Machine-learning estimates, not calculations

ML-r²SCAN+rVV10 predicts that Fm-3m Th(111) on P4132 Nb3Al2C(100) has a work per unit area to separate the interface into two free surfaces of 3.26 J/m2.
ML-r²SCAN+rVV10 predicts that cubic RbCaF3(100) on a cubic LiF(100) substrate has a work per unit area to separate the interface into two free surfaces of 0.45 J/m2.
ML-r²SCAN+rVV10 predicts that cubic ThN(100) on a cubic Nb3Sn(110) substrate has a work per unit area to separate the interface into two free surfaces of 2.85 J/m2.
ML-r²SCAN+rVV10 gives Fm-3m PmPo(100) on Fm-3m LiF(100) (remark: this method failed a lab check: work of separation) a work per unit area to separate the interface into two free surfaces of 0.27 J/m2.
ML-r²SCAN+rVV10 gives orthorhombic PbCl2(001) on a cubic SnTe(111) substrate a work per unit area to separate the interface into two free surfaces of 0.37 J/m2.
ML-r²SCAN+rVV10 gives cubic CoGa(111) on a cubic Li(100) substrate a work per unit area to separate the interface into two free surfaces of 2.59 J/m2.
ML-r²SCAN+rVV10 predicts that monoclinic TaTe2(20-1) on a cubic YMg(111) substrate has a work per unit area to separate the interface into two free surfaces of 1.72 J/m2.
ML-r²SCAN+rVV10 gives tetragonal NbPd3(112) on a hexagonal HfB2(0001) substrate a work per unit area to separate the interface into two free surfaces of 5.05 J/m2.
ML-r²SCAN+rVV10 predicts that Fm-3m LiI(100) on I4/mmm Na2HgO2(001) has a work per unit area to separate the interface into two free surfaces of 0.23 J/m2.
ML-r²SCAN+rVV10 gives tetragonal In(110) on an orthorhombic ScAlN2(010) [wurtzite (10-10)] substrate (remark: this method failed a lab check: work of separation) a work per unit area to separate the interface into two free surfaces of 1.38 J/m2.
ML-r²SCAN+rVV10 gives R-3m RbTbSe2(0001) on R-3m Sb2Te3(0001) a work per unit area to separate the interface into two free surfaces of 0.29 J/m2.
ML-r²SCAN+rVV10 gives P4/mmm TaRu(101) on P42/mnm MgTa2O6(100) (remark: this method failed a lab check: work of separation) a work per unit area to separate the interface into two free surfaces of 2.69 J/m2.
ML-r²SCAN+rVV10 gives cubic CeO2(110) on a cubic SrMnO3(110) substrate a work per unit area to separate the interface into two free surfaces of 1.26 J/m2.
ML-r²SCAN+rVV10 predicts that rhombohedral Ni3S2(01-12) on an orthorhombic Bi2GeO5(100) substrate (remark: this method failed a lab check: work of separation) has a work per unit area to separate the interface into two free surfaces of 1.4 J/m2.
ML-r²SCAN+rVV10 predicts that tetragonal NbP(101) on a rhombohedral CrI3(0001) substrate (remark: this method failed a lab check: work of separation) has a work per unit area to separate the interface into two free surfaces of 0.51 J/m2.
ML-r²SCAN+rVV10 gives cubic Pt(111) on a trigonal CaZn2As2(0001) substrate (remark: this method failed a lab check: work of separation) a work per unit area to separate the interface into two free surfaces of 2.21 J/m2.
ML-r²SCAN+rVV10 gives Cmce Ba2PdF6(100) on R-3m NaRhO2(10-14) a work per unit area to separate the interface into two free surfaces of 0.85 J/m2.
ML-r²SCAN+rVV10 predicts that cubic YbIn(110) on a trigonal BeF2(10-10) substrate (remark: this method failed a lab check: work of separation) has a work per unit area to separate the interface into two free surfaces of 1.22 J/m2.
ML-r²SCAN+rVV10 gives tetragonal Hf2Si(001) on a tetragonal V5Si3(100) substrate a work per unit area to separate the interface into two free surfaces of 4.64 J/m2.
ML-r²SCAN+rVV10 predicts that cubic Co2FeAl(111) on a trigonal SnS2(0001) substrate (remark: this method failed a lab check: work of separation) has a work per unit area to separate the interface into two free surfaces of 2.6 J/m2.
ML-r²SCAN+rVV10 gives trigonal GaPO4(0001) on a rhombohedral CuInO2(01-12) substrate a work per unit area to separate the interface into two free surfaces of 1.32 J/m2.
ML-r²SCAN+rVV10 predicts that Pnma Cr3C2(001) on I4/mmm Li2CN2(101) (remark: this method failed a lab check: work of separation) has a work per unit area to separate the interface into two free surfaces of 0.73 J/m2.
ML-r²SCAN+rVV10 gives trigonal Ta2N(10-10) on an orthorhombic MgGeN2(010) substrate (remark: this method failed a lab check: work of separation) a work per unit area to separate the interface into two free surfaces of 3.8 J/m2.
ML-r²SCAN+rVV10 gives hexagonal WN(10-10) on a cubic Ni3Si(110) substrate a work per unit area to separate the interface into two free surfaces of 3.16 J/m2.